iron-nickel-boron glass (49 at.% Fe, 27 at.% Ni and 24 at.% B)
functional: ML-r2SCAN
remark: a learned potential made the glass
formation energy: -0.02 eV/atom

Rb2RuBr2Cl4 (space group C2/m)
functional: ML-HSE06
estimated band gap: 1.66 eV